Surrogate-model predictions

Crystal; Theory; Remark; Ideal work of separation [J m-2]
tetragonal Nb3B2(100) deposited on γ-AgI(110); ML-r²SCAN+rVV10; this method failed a lab check: work of separation; 1.7